Predictions of a model fitted to DFT for possibly hypothetical materials:

* Ti3In2Ga5O8 [P-3]: ML-r²SCAN imaginary dielectric function ε2 (interband only) at 2 eV 9.4
* monoclinic Al1 In1 Mg3 [P2₁/m]: ML-r²SCAN imaginary dielectric function ε2 (interband only) at 0.5 eV 157